Surrogate-model predictions for real and hypothetical materials (not simulated directly).

(110) tetragonal Ti₂Cu surface (space group I4/mmm)
functional: ML-RPBE
DFT (RPBE) adsorption energy for O*: -2.94 eV

Pm-3m KMgF3(110) on F-43m InSb(110)
functional: ML-r2SCAN+rVV10 with HSE06 band edges
valence band step from InSb to KMgF₃: -6.29 eV

hexagonal CuHgZn₁₄ (space group P-6m2)
functional: ML-DFT (PBEsol)
intrinsic resistivity at 300 K: 7.3 uOhm cm

non-crystalline Al₀.₆₅Si₀.₃₂Zr₀.₀₃O₀.₉₆₃N₀.₄₇₄
functional: ML-r2SCAN+rVV10
remark: a learned potential made the glass
volumetric mass density: 3.10 g cm⁻³